Compound & Space group & Functional & Bandwidth of hyperbolic dispersion [eV] \\
\hline
BaSr₆Ca₃Ni₂Ir & I4mm & ML-r2SCAN+rVV10 & 0.000 \\
CoIr₅Al₄ & P4/mmm & ML-r2SCAN & 0.000 \\